Values estimated by a neural network for known or invented materials (not calculations):

Q: What does ML-HSE06 give for N on O's site in La6TeO12 [R-3] (remark: further charges may be stable)?
A: The E(+/0) - E_VBM is 1.24 eV.

Q: What does ML-r2SCAN give for Be15Al4O21 [Cm]?
A: The estimated energy gap is 7.21 eV.

Q: What does ML-r²SCAN+rVV10 give for TeO2-SnO2-HfO2 glass (molar ratio 52:32:16) (remark: a learned potential made the glass)?
A: The energy of formation ΔEf is -1.75 eV/atom.

Q: What does ML-r²SCAN+rVV10 give for HfO2–Al2O3–TiO2 glass (65.4 mol% HfO2, 25.8 mol% Al2O3, 8.8 mol% TiO2) (remark: a learned potential made the glass)?
A: The energy of formation ΔEf is -3.51 eV/atom.

Q: What does ML-r²SCAN+rVV10 give for tetragonal Au8Bi6Cu3Sn4 [#139]?
A: The plasma frequency is 5.24 eV.

Task: estimate the ML-r2SCAN result for Au3Lu on amorphous Al2O3 with 7 O/nm² between them (remark: a learned potential made the glass).
Answer: unrelaxed work of adhesion 3.62 J/m^2

Task: estimate the ML-r²SCAN+rVV10 result for monolayer GeS on TiN(100).
Answer: rigid work of separation 0.81 J/m^2

Task: estimate the ML-r²SCAN+rVV10 result for the (001) tetragonal ILi surface [#139].
Answer: ionization potential (IP) 6.48 eV